Surrogate-model predictions (not first-principles results):

Calculations on amorphous Sn15.8Ge8.4In7.7Ga3.2O64.9 with ML-r2SCAN with HSE06's shift (remark: a learned potential made the glass; this method failed a lab check) yield a predicted optical gap E_opt from Tauc extrapolation of 2.5 eV.